Machine-learning estimates, not calculations

Al (111) on a PtCoO2 (01−12) substrate | surrogate r2SCAN+rVV10 (remark: this method has passed no lab check, and failed one on pairs that react) | interfacial work of separation 2.72 J/m2
film of NiSb (0001) [P6_3/mmc] on Ag3AsS4 (010) [Pmn2_1] | surrogate r2SCAN+rVV10 (remark: this method failed a lab check: work of separation) | interfacial work of separation 2.2 J/m2
film of ScAl3 (110) [Pm-3m] on SrTiO3 (100) [Pm-3m] | surrogate r2SCAN+rVV10 (remark: this method failed a lab check: work of separation) | interfacial work of separation 2.1 J/m2
film of RbHoS2 (0001) [R-3m] on CoAl2O4 (100) [Fd-3m] | surrogate r2SCAN+rVV10 | interfacial work of separation 0.5 J/m2
CuZn(110) on MoO2(010) (tugarinovite structure) | surrogate r2SCAN+rVV10 (remark: this method has passed no lab check, and failed one on pairs that react) | interfacial work of separation 0.9 J/m2
film of SrHg (111) [Pm-3m] on Pd2B (010) [Pnnm] | surrogate r2SCAN+rVV10 | interfacial work of separation 2.26 J/m2
film of Ta2C (0001) [P-3m1] on RbLuSe2 (10-14) [R-3m] | surrogate r2SCAN+rVV10 (remark: this method failed a lab check: work of separation) | interfacial work of separation 1.15 J/m2
film of CoSi (100) [P2_13] on LiZn (100) [Fd-3m] | surrogate r2SCAN+rVV10 | interfacial work of separation 2.64 J/m2
I41/amd Mo2N(101) on Cmcm YGe(010) | surrogate r2SCAN+rVV10 | interfacial work of separation 3.27 J/m2
film of Ni3S2 (10-11) [R32] on Mg (10-11) [P6_3/mmc] | surrogate r2SCAN+rVV10 | interfacial work of separation 1.61 J/m2
film of In (110) [I4/mmm] on In2Ge2O7 (010) [C2/m] | surrogate r2SCAN+rVV10 (remark: this method failed a lab check: work of separation) | interfacial work of separation 1.38 J/m2
film of YRh2 (111) [Fd-3m] on ScB2 (0001) [P6/mmm] | surrogate r2SCAN+rVV10 | interfacial work of separation 5.67 J/m2
film of PbTiO3 (100) [P4mm] on LaAsTe (001) [Pnma] | surrogate r2SCAN+rVV10 | interfacial work of separation 1.47 J/m2
film of Tm (0001) [P6_3/mmc] on WS2 (0001) [P6_3/mmc] | surrogate r2SCAN+rVV10 (remark: this method failed a lab check: work of separation) | interfacial work of separation 1.72 J/m2
film of TiB2 (0001) [P6/mmm] on Al4C3 (0001) [R-3m] | surrogate r2SCAN+rVV10 (remark: this method failed a lab check: work of separation) | interfacial work of separation 2.71 J/m2
film of Ba2ZnN2 (110) [I4/mmm] on InP (110) [F-43m] | surrogate r2SCAN+rVV10 | interfacial work of separation 0.9 J/m2